| Crystal | Space group | Theory | Hole eff. mass [m_0] |
|---|---|---|---|
| C10H12BrBO3S | P21, No. 4 | ML-r2SCAN+rVV10 | 7.5 |
| As2O2Sr5 | Ima2, No. 46 | ML-r2SCAN | 0.86 |
| O4ScW | Cmmm, No. 65 | ML-r2SCAN+U | 2.58 |
| F7KTl2 | Cmmm, No. 65 | ML-r2SCAN | 4.6 |